Estimates from a network trained on simulations for possibly hypothetical materials:

| Formula | Space group | Case | Method | Ionization energy [eV] |
|---|---|---|---|---|
| RbBaSnNbO6 | P4/nmm | (001) surface, from the bulk band edges | ML-r2SCAN | 4.34 |
| orthorhombic TaYO4(3 1 0) surface | Cmc21 | from the bulk band edges | ML-r2SCAN | 7.11 |
| monoclinic GaLa2N3(0 0 1) surface | C2/c | from the bulk band edges | ML-HSE06 | 4.64 |
| triclinic SnK4S4(0 2 -1) surface | P-1 | from the bulk band edges | ML-r2SCAN | 4.33 |
| orthorhombic ReNaO4(1 2 1) surface | Pmma | from the bulk band edges | ML-HSE06 | 9.00 |
| triclinic TaHfSbO6(0 0 1) surface | P-1 | from the bulk band edges | ML-r2SCAN | 5.99 |
| NiAl2O4 | Imma | (013) surface, from the bulk band edges | ML-r2SCAN | 6.37 |
| trigonal Mo2YTlO8(0001) surface | P-3m1 | from the bulk band edges | ML-HSE06 | 8.02 |
| monoclinic CoNaRb2O4(1 0 0) surface | P21/m | from the bulk band edges | ML-HSE06 | 4.63 |
| BaYAgS3 | Cmcm | (011) surface, from the bulk band edges | ML-r2SCAN | 5.59 |
| hexagonal W2Cs3Cl9(10-10) surface | P63/mmc | from the bulk band edges | ML-r2SCAN+U+rVV10 | 5.40 |
| trigonal KCuSi3Rh2O9(11-20) surface | P3m1 | from the bulk band edges | ML-r2SCAN+U | 5.46 |